## La0.5Y0.5Al0.5Sc0.5O3/AgTa0.5Nb0.5O3 on LSAT(001)
an ML model of a dielectric-dependent hybrid + spin-orbit coupling results
remark: this method failed a lab check
conduction band discontinuity ΔEc (positive if higher in AgTa0.5Nb0.5O3): -3.22 eV